## zircon-type HfSiO₄(101)/cubic Ge(110) heterojunction
ML-r2SCAN+rVV10 with HSE06 band edges results
valence band step from Ge to HfSiO₄: -3.4 eV

## Rb₂Tl₂Se₃O₉F₂ (Cm), F vacancy diffusion, ion charge: -1, path: the easiest
ML-r2SCAN on a learned potential's paths results
diffusion barrier: 0.5 eV

## Au₆Fe₄V₂Al₈Tb (I4/mmm)
ML-DFT (r2SCAN) results
compression modulus: 126 GPa

## Lu3AlO6 (Ia-3), neutral O vacancy, O-rich
ML-DFT (r2SCAN) results
E_form: 6.6 eV